crystal & symmetry & functional & gap slope with pressure [meV/GPa] \\
\hline
HO$_{7}$RbW$_{2}$ & No. 2 & ML-r2SCAN & 5 \\
RhInAs2N6 & P-31c & ML-r2SCAN+rVV10 & 29 \\
Cl$_{9}$Mn$_{2}$Pb$_{2}$Rb & No. 4 & ML-r2SCAN+U+rVV10 & -62 \\
As$_{2}$NbO$_{10}$V$_{2}$ & No. 19 & ML-r2SCAN+U & -22 \\
(Br2)(TeF6) & C2/m & ML-r2SCAN+rVV10 & -42 \\
SnTe$_{4}$Ti & No. 36 & ML-r2SCAN+rVV10 & -81 \\
La2ZnSiO6 & R-3 & ML-r2SCAN & -5 \\
Mg$_{3}$O$_{5}$Si & No. 160 & ML-r2SCAN & 28 \\
PRhZr & No. 216 & ML-r2SCAN & 9 \\
Ga$_{11}$LaO$_{20}$Sr$_{2}$ & No. 8 & ML-r2SCAN & 36 \\
Ce2Ge3O9 & P-1 & ML-r2SCAN+U & -12 \\
C$_{5}$H$_{9}$N$_{2}$O$_{8}$Sc & No. 20 & ML-r2SCAN+rVV10 & -13 \\
Ba$_{2}$F$_{8}$H$_{6}$N$_{2}$ & No. 2 & ML-r2SCAN+rVV10 & 107 \\
Ba$_{3}$InIrO$_{9}$Ru & No. 186 & ML-r2SCAN & -3 \\
CsLaMgTe₃ & #63 & ML-r2SCAN & -88 \\